compound, symmetry, case, method, ΔE for site exchange of a nearby atom pair [eV]
copper(II) orthovanadate (Cu3V2O8), P21, "Cu/V site exchange, charge: 0", ML-r2SCAN, 2.59
MnPdRh6, P4/mmm, "Rh_Mn + Mn_Rh antisite pair, charge: 0", ML-r2SCAN, -0.11
B3 beryllium telluride, -, "Be_Te + Te_Be antisite pair, charge: 0", ML-r²SCAN+rVV10, 9.13
NbRh9Ta2, P4/mmm, "Nb_Ta + Ta_Nb antisite pair, charge: 0", ML-r2SCAN, -0.01
FeMn6Sn6, P6/mmm, "Fe and Sn on each other's sites, charge: 0", ML-r2SCAN, 1.54
GaNi, Pm-3m, "Ga_Ni + Ni_Ga antisite pair, charge: 0", ML-r2SCAN, 1.59
In2Ga2Ni9Te2Pt9, I-42m, "Ga and Ni on each other's sites, charge: 0", ML-r2SCAN, 0.44
AlGeNi, P4/nmm, "Al_Ge + Ge_Al antisite pair, charge: 0", ML-r2SCAN, 0.69
Al2As4GeZn, Cmc21, "Zn_Ge + Ge_Zn antisite pair, charge: 0", ML-r2SCAN, 0.57
InAl15Si8Se8, C2, "Si and Al on each other's sites, charge: 0", ML-r²SCAN+rVV10, 1.37
GeNaY, I4/mmm, "Na_Y + Y_Na antisite pair, charge: 0", ML-r2SCAN, 0.84
O4Sb2Si, Pnma, "Si_Sb + Sb_Si antisite pair, charge: 0", ML-r²SCAN+U, 4.03
FeGe3Ir4Sc2, P-4m2, "Fe_Ge + Ge_Fe antisite pair, charge: 0", ML-r2SCAN, 0.45
antimony(III) telluride (Sb2Te3), C2/m, "Sb_Te + Te_Sb antisite pair, charge: 0", ML-r²SCAN+rVV10, 0.84
CrMn2S3, C2/c, "Cr_Mn + Mn_Cr antisite pair, charge: 0", ML-r2SCAN, 0.38
Ac2Ba4O12RuSb, C2/m, "Ru_Sb + Sb_Ru antisite pair, charge: 0", ML-r2SCAN, 0.01
B3C2La2, Cmmm, "B_La + La_B antisite pair, charge: 0", ML-r2SCAN, 8.16
Ga5W, P6322, "Ga_W + W_Ga antisite pair, charge: 0", ML-r2SCAN, 2.42
O6SnTa2, Cc, "Sn_Ta + Ta_Sn antisite pair, charge: 0", ML-r2SCAN, 2.67
AuCuS, Cmcm, "Cu_Au + Au_Cu antisite pair, charge: 0", ML-r2SCAN, 0.50
Cs11Fe6O3, I4/mcm, "Cs_Fe + Fe_Cs antisite pair, charge: 0", ML-r2SCAN, 2.11
Ag3Se4Ta, C2/c, "Ag_Ta + Ta_Ag antisite pair, charge: 0", ML-r2SCAN, 2.94
B6Co20Ga3, Fm-3m, "Ga_Co + Co_Ga antisite pair, charge: 0", ML-r2SCAN, 0.54
Mg4N4Ta, P-1, "Mg_Ta + Ta_Mg antisite pair, charge: 0", ML-r2SCAN, 1.14